Formula & Method & Remark & Formation energy [eV/atom] \\
\hline
amorphous Zr0.8Al0.2O1.53N0.25 & ML-r²SCAN+rVV10 & a learned potential made the glass & -3.3 \\
amorphous Co84Hf7Si6P3 (at.%) & ML-r2SCAN meta-GGA & a learned potential made the glass & 0.0 \\
amorphous Ti46Al45Si9 oxide & ML-r²SCAN+rVV10 & a learned potential made the glass & -3.2 \\
amorphous (MgO)0.61(ZrO2)0.34(TeO2)0.05 & ML-r²SCAN+rVV10 & a learned potential made the glass & -3.1 \\
amorphous H50C27B23 (ρ = 2.179 g/cm³) & ML-r²SCAN+rVV10 & a learned potential made the glass & 0.2 \\
amorphous Y48B46Sr6 oxide & ML-r²SCAN+rVV10 & a learned potential made the glass & -3.3 \\
amorphous Y78Ba15Ta7 oxide & ML-r²SCAN+rVV10 & a learned potential made the glass & -3.7 \\
amorphous Ti90Ba10 oxide & ML-r²SCAN+rVV10 & a learned potential made the glass & -3.3 \\